Estimates for ideal, clean interfaces

At the estimated r²SCAN+rVV10 level, Sc(0001) on NiSi(011) (MnP structure) (remark: this method has passed no lab check, and failed one on pairs that react) shows a work of separation of 4 J/m².
At the estimated r²SCAN+rVV10 level, P4/mmm CuAu(110) on Pm-3m YB6(110) shows a work of separation of 2.4 J/m².